Estimates for ideal, clean interfaces

{"compound": "V (110) coating on TiSi (001)", "method": "estimated r²SCAN+rVV10", "remark": "this method has passed no lab check, and failed one on pairs that react", "work of separation W_sep [J/m^2]": 4.16}
{"compound": "YMg (100)/Ta₃AlC₂ (0001) interface", "method": "estimated r²SCAN+rVV10", "work of separation W_sep [J/m^2]": 3.11}
{"compound": "Ti₂GaN (0001)/ZrS₂ (0001) interface", "method": "estimated r²SCAN+rVV10", "remark": "this method failed a lab check: work of separation", "work of separation W_sep [J/m^2]": 2.68}
{"compound": "PtSe₂ (0001)/PtTe (0001) interface", "method": "estimated r²SCAN+rVV10", "work of separation W_sep [J/m^2]": 0.39}
{"compound": "Pd (111) coating on baddeleyite-structured ZrO₂ (001)", "method": "estimated r²SCAN+rVV10", "remark": "this method failed a lab check: a work of adhesion's change between two substrates", "work of separation W_sep [J/m^2]": 1.37}
{"compound": "V₂AlC (0001)/ErMg (100) interface", "method": "estimated r²SCAN+rVV10", "work of separation W_sep [J/m^2]": 3.16}
{"compound": "Fm-3m ZrB12(110) on P4/mmm TaRu(101)", "method": "estimated r²SCAN+rVV10", "work of separation W_sep [J/m^2]": 4.76}
{"compound": "Pa-3 PdAs2(111) on P63/mmc Na3P(10-10)", "method": "estimated r²SCAN+rVV10", "remark": "this method failed a lab check: work of separation", "work of separation W_sep [J/m^2]": 1.07}
{"compound": "LaS (100)/PdS (001) interface", "method": "estimated r²SCAN+rVV10", "remark": "this method failed a lab check: work of separation", "work of separation W_sep [J/m^2]": 2.4}
{"compound": "Ta₂C (011̄1)/CoGe (100) interface", "method": "estimated r²SCAN+rVV10", "work of separation W_sep [J/m^2]": 3.87}
{"compound": "P63/mmc Be(0001) on Fddd Ag2SeO4(001)", "method": "estimated r²SCAN+rVV10", "remark": "this method failed a lab check: work of separation", "work of separation W_sep [J/m^2]": 4.01}
{"compound": "YCu₅ (0001)/V₂C (010) interface", "method": "estimated r²SCAN+rVV10", "work of separation W_sep [J/m^2]": 3.57}
{"compound": "I4/mcm Fe2B(001) on Fm-3m TbTe(100)", "method": "estimated r²SCAN+rVV10", "work of separation W_sep [J/m^2]": 2.3}
{"compound": "MnAl (001)/cubic CdS (100) interface", "method": "estimated r²SCAN+rVV10", "remark": "this method failed a lab check: work of separation", "work of separation W_sep [J/m^2]": 1.9}
{"compound": "AlTi₄N₃ (0001)/TaRu (101) interface", "method": "estimated r²SCAN+rVV10", "work of separation W_sep [J/m^2]": 4.9}
{"compound": "K (110)/DyCl₃ (010) interface", "method": "estimated r²SCAN+rVV10", "remark": "this method failed a lab check: work of separation", "work of separation W_sep [J/m^2]": 0.73}
{"compound": "ZnAl₂Te₄ (100)/cubic CdS (110) interface", "method": "estimated r²SCAN+rVV10", "work of separation W_sep [J/m^2]": 0.19}
{"compound": "TiRe (110)/Pt₂Ge₃ (100) interface", "method": "estimated r²SCAN+rVV10", "work of separation W_sep [J/m^2]": 3.75}
{"compound": "TiRe (110)/NiSb₂ (101) interface", "method": "estimated r²SCAN+rVV10", "work of separation W_sep [J/m^2]": 2.95}
{"compound": "LiPb (101̄1)/Nb (100) interface", "method": "estimated r²SCAN+rVV10", "work of separation W_sep [J/m^2]": 2.15}
{"compound": "Co₂Al₉ (001)/NiB (010) interface", "method": "estimated r²SCAN+rVV10", "work of separation W_sep [J/m^2]": 3.18}
{"compound": "P42/mnm MoO2(100) on P21 Te2O5(100)", "method": "estimated r²SCAN+rVV10", "remark": "this method failed a lab check: work of separation", "work of separation W_sep [J/m^2]": 1.67}
{"compound": "Fm-3m PaAs(100) on Fm-3m Cu(110)", "method": "estimated r²SCAN+rVV10", "work of separation W_sep [J/m^2]": 2.19}
{"compound": "P63/mmc AuSn(0001) on Pnma NaMgF3(001)", "method": "estimated r²SCAN+rVV10", "remark": "this method failed a lab check: work of separation", "work of separation W_sep [J/m^2]": 0.29}